Learned estimates of DFT results for possibly hypothetical materials (not simulated directly):

ML-r2SCAN+rVV10 with HSE06 band edges run on ScAuSn(110) grown on SrF₂(110) finished: valence offset (film less substrate) = 6.84 eV
ML-r²SCAN run on Co2Si on AlN(0001) finished: interface energy = 2.56 J/m²
ML-r2SCAN+U run on tetragonal Fr₄Cs₂W₃F₁₈ [I4/mmm] finished: formation energy = -2.93 eV/atom
ML-r2SCAN+rVV10 with HSE06 band edges run on Zn(0001)/1L Sb₂Te₃ junction (remark: this method failed a lab check) finished: electron barrier = -0.18 eV